Machine-learning estimates, not calculations

HfO2 [Pca21], S on O's site next to Y on Hf's site; ML-HSE06; E_bind for (S(O)-Y(Hf))⁻¹ from S(O)⁰ + Y(Hf)⁻¹ (positive = bound) 0.09 eV
HfZrO4 [Pc], interstitial Be next to interstitial O, an ordered alloy; ML-HSE06; E_bind for (Beᵢ-Oᵢ)⁻⁴ from Beᵢ⁻² + Oᵢ⁻² (positive = bound) 0.17 eV
Si, selenium-chromium pair (Se(Si)–Crᵢ); ML-predicted HSE06; E_bind for (Se(Si)-Crᵢ)⁺² from Se(Si)⁺¹ + Crᵢ⁺¹ (positive = bound) 0.2 eV
quartz (SiO₂) [P3₂21], aluminum-niobium pair (Al(Si)–Nb(Si)); ML-predicted HSE06; E_bind for Fermi level at the conduction band minimum (positive = bound) -0.83 eV
wurtzite AlN [P63mc], S on N's site next to interstitial K; ML-HSE06; E_bind for Fermi level in the middle of the gap (positive = bound) -0.51 eV
4H-SiC, chlorine-scandium pair (Cl(C)–Sc(Si)); ML-estimated HSE06; E_bind for Fermi level at the conduction band minimum (positive = bound) 0.78 eV
monoclinic ZrO₂ [P2₁/c], aluminum-sodium pair (Al(Zr)–Naᵢ); ML-HSE06; E_bind for neutral defects (positive = bound) 5.18 eV